Estimates, from a fitted model

For each compound: ML-estimated lattice constant a [ångströms]; ML-estimated highest zone-center phonon frequency [cm⁻¹]; ML-estimated thermal conductivity λ [W/(m K)]; ML-estimated incompressibility [GPa]; ML-estimated polycrystalline shear modulus [GPa]
Ir0.1Fe0.9O2 (P4_2/mnm), 4.516 726 10.8 190 76
Eu4Sb2Cd (I-43d), 9.25 149 0.97 36 21.6
CeTb4Ca3 (I4/mcm), 6.74 154 9.2 27 14.7
Mg3Ti2O5F4 (I4/mmm), 4.438 784 4.47 110 64
Nb2GeN (P63/mmc), 3.183 558 28.8 220 100
Ni0.24Pd0.76Zn (P4/mmm), 2.924 232 125 150 54
Na2FeSe2O8 (R-3m), 6.42 896 2.74 55 26.8
Mg0.99Fe1.998Cr0.002Zn0.01O4 (Fd-3m), 8.72 675 9.0 170 67
Lu1.65Ni4.2Ir16.8B6 (Fm-3m), 11.64 551 10.4 290 112
YSiRh (P-62m), 6.83 334 13.4 130 67
Na13P4Br3N10 (Fm-3m), 8.85 1144 1.95 51 28.5
Mn2La2NiSi (I4_1md), 6.294 339 1.64 68 30.6
Co3Sn2S1.04Se0.96 (R-3m), 5.318 370 1.93 100 53
Ca2CoAg2(SeO)2 (I4/mmm), 3.963 473 1.52 68 32.5
YbTlS2 (R-3m), 3.886 262 1.35 51 24.7
CoLa2O6Pd (R-3), 5.625 619 2.99 160 51
Co7Ir (Im-3m), 4.359 271 76 200 90
Sr3TaZn2O9 (P-3m1), 5.216 766 2.08 140 55
Ag0.9Na0.1LaTe2 (R3m), 8.89 160 0.69 44 19.7
C4Pd2O (Fd-3m), 10.05 1961 8.9 59 17.6
YbSrGe4N7 (P6_3mc), 6.45 907 7.6 150 82
HfZrGe2O8 (I-4m2), 6.089 888 8.0 220 91
EuAg0.95Te0.4Se0.6F (P4/nmm), 4.312 254 1.06 58 25.7
Ta0.7Ti0.3B2 (P6/mmm), 3.145 863 74 300 242